At the ML-r2SCAN level, Ba6Sr9Ca2Ga2Au2 (P1) shows a lightness in the CIE L*a*b* color space of 80.3. At the ML-r2SCAN level, SnZnSc2Ge (No. 59) shows a bandgap calculated with spin–orbit coupling (SOC) of 0.00 eV. At the ML-r²SCAN+rVV10 level, HgCs5Cl4 (No. 12) shows a net spin moment of 0.006 Bohr magnetons per atom. At the ML-r2SCAN level, a neutral O vacancy in Li4O(O2) (P-6m2) shows a vacancy-induced change in total magnetic moment of -0.021 Bohr magnetons.